## monolayer ZrNCl contacted by graphite
ML-r²SCAN+rVV10 results
rigid work of separation: 0.29 J m-2

## tetragonal AgAlSe$_{2}$(101) on a tetragonal LaCuOSe(100) substrate
ML-r²SCAN+rVV10 with HSE06 band edges results
barrier height for holes going from AgAlSe$_{2}$ to LaCuOSe: -0.83 eV

## platinum silicide Pt$_{2}$Si$_{3}$ (Pnma)
ML-r²SCAN results
modulus of elasticity in shear: 84 GPa

## titanium platinum antimonide Ti$_{6}$PtSb$_{2}$ (P-62m)
ML-r²SCAN results
remark: without LO-TO splitting
ω$_{max}$(Γ): 288 cm^-1

## Sr3EuRuO6 (R-3c)
ML-HSE results
estimated band-gap energy: 1.20 eV

## amorphous Ta$_{2}$O$_{5}$-doped SiO$_{2}$ (9.3 mol% Ta$_{2}$O$_{5}$)
ML-r²SCAN results
remark: a learned potential made the glass
per-atom formation energy: -2.93 eV atom⁻¹

## KZr2(AsO4)3 (R-3c)
ML-r²SCAN+rVV10 results
hole effective mass m$_{h}$*: 2.97 m_0

## monolayer PtSe2 on VN(100)
ML-r²SCAN+rVV10 with HSE06 band edges results
remark: this method failed a lab check
n-type barrier height: 0.52 eV

## film of orthorhombic CaAg(111) on zircon-type TbPO$_{4}$(100)
ML-r²SCAN+rVV10 with HSE06 band edges results
remark: this method failed a lab check; 4f levels left out
n-type barrier height: 2.35 eV

## intermetallic NiPd$_{3}$Zn$_{4}$ (I4/mmm)
ML-r²SCAN results
estimated band-gap energy: 0.00 eV

## Pb3La4O9 (C2221)
ML-HSE results
remark: without LO-TO splitting
ω$_{max}$(Γ): 594 cm^-1

## thallium yttrium zirconium sulfide Tl$_{3}$Y$_{3}$ZrS$_{8}$ (R-3m)
ML-r²SCAN+rVV10 results
electron effective mass m*: 0.82 m_0

## Y$_{2}$PoNCl (C2/m)
ML-r²SCAN results
hole effective mass m$_{h}$*: 0.56 m_0

## rubidium gallium selenide RbGaSe$_{3}$ (C2/c), (010) surface
an ML model of the study of adsorption in HSE06+D4 (starting from r²SCAN+rVV10's structures) results
E$_{ads}$ of CO (HSE06+D4): -0.16 eV

## Ba$_{4}$Nb$_{3}$V$_{6}$Si$_{2}$O$_{24}$ (Pca2$_{1}$)
ML-r²SCAN+U results
electron effective mass m*: 4.8 m_0

## yttrium oxytungstate (C2/c)
ML-HSE results
remark: without LO-TO splitting
ω$_{max}$(Γ): 915 cm^-1

## monoclinic europium oxyhydroxide, (100) surface
an ML model of the study of adsorption in HSE06 (starting from r²SCAN's structures) results
energy of adsorption of CO from the Heyd–Scuseria–Ernzerhof (HSE06) functional: -0.28 eV

## Ba3Sr on amorphous HfO2 with 2 O/nm² between them
ML-r²SCAN results
remark: a learned potential made the glass
unrelaxed work of adhesion: 2.68 J m-2

## intermetallic Zn$_{4}$Pd$_{3}$ (I4/mmm)
ML-r²SCAN results
modulus of elasticity in shear: 45.9 GPa

## ZnInAsS (Pmm2), (012) surface
ML-r²SCAN results
surface energy σ: 0.55 J m-2

## Cd$_{2}$Si$_{2}$SbP$_{3}$ (C2)
ML-r²SCAN results
K$_{0}$: 72 GPa

## Sr3Ni (Cmcm), (130) surface
ML-r²SCAN+rVV10 results
surface energy σ: 0.46 J m-2

## Hg$_{3}$SeS$_{2}$ (C2), neutral Hg vacancy, in the mercury-rich limit
ML-r²SCAN results
formation enthalpy: 1.93 eV

## Mn$_{4}$(PO$_{4}$)$_{3}$ (P-1)
ML-r²SCAN+U results
formation enthalpy: -2.35 eV atom⁻¹